Machine-learning estimates for materials that may not exist

| compound | symmetry | method | remark | highest-frequency Γ mode without LO–TO splitting [cm^-1] |
|---|---|---|---|---|
| cubic Cu6NiO8 | Fm-3m | ML-r²SCAN | without LO-TO splitting | 598 |